Estimated by a model fitted to DFT

With estimated r2SCAN+rVV10, we obtain for the Imma BaAg2(112)/F-43m NbRuSb(110) interface (remark: this method failed a lab check: work of separation) a work of separation of 1.84 J/m².
Calculations on the I-4 Ni3P(110)/P63/mmc Tb(10-10) interface with estimated r2SCAN+rVV10 yield a work of separation of 3.38 J/m².
Calculations on the Fdd2 Y3Ge5(001)/Pmmn Cu3Sn(001) interface with estimated r2SCAN+rVV10 yield a work of separation of 1.74 J/m².
Calculations on the Pnma IrSi(010)/Fm-3m Ag(110) interface with estimated r2SCAN+rVV10 yield a work of separation of 2.37 J/m².
With estimated r2SCAN+rVV10, we obtain for Zr(0001) deposited on NaTaO3(120) (orthorhombic perovskite type) (remark: this method failed a lab check: a work of adhesion's change between two substrates) a work of separation of 2.27 J/m².
Calculations on P-31m Ta2N(10-10) on P63/m Ti3Se4(10-10) with estimated r2SCAN+rVV10 yield a work of separation of 2.01 J/m².
With estimated r2SCAN+rVV10, we obtain for the P42/mnm RuO2(110)/Im-3m Mo(100) interface a work of separation of 5.05 J/m².
With estimated r2SCAN+rVV10, we obtain for C2/m TaAs2(10-1) on P212121 Ag2SiO3(001) (remark: this method failed a lab check: work of separation) a work of separation of 1.42 J/m².
Calculations on P6/mmm LaZn5(11-21) on Fd-3m SrPd2(111) with estimated r2SCAN+rVV10 yield a work of separation of 2.15 J/m².
With estimated r2SCAN+rVV10, we obtain for the Fm-3m Cu(100)/I4/m CsAgO(101) interface (remark: this method failed a lab check: work of separation) a work of separation of 0.49 J/m².
With estimated r2SCAN+rVV10, we obtain for the P-3m1 Sb2Te(0001)/P-3m1 Ge2Sb2Te5(0001) interface (remark: this method failed a lab check: work of separation) a work of separation of 0.36 J/m².
With estimated r2SCAN+rVV10, we obtain for I4/mcm CoSn2(110) on Fm-3m KCl(100) (remark: this method failed a lab check: work of separation) a work of separation of 0.35 J/m².
Calculations on Cmcm TiSi2(010) on Fm-3m HoTe(100) with estimated r2SCAN+rVV10 yield a work of separation of 1.79 J/m².
With estimated r2SCAN+rVV10, we obtain for the Fd-3m YPt2(111)/Fd-3m YIr2(111) interface a work of separation of 4.8 J/m².
Calculations on the P63/mmc Zn(0001)/Immm LiC(101) interface with estimated r2SCAN+rVV10 (remark: this method failed a lab check: work of separation) yield a work of separation of 0.45 J/m².
With estimated r2SCAN+rVV10, we obtain for the P-3m1 HfS2(0001)/P3221 SiO2(10-10) interface a work of separation of 0.85 J/m².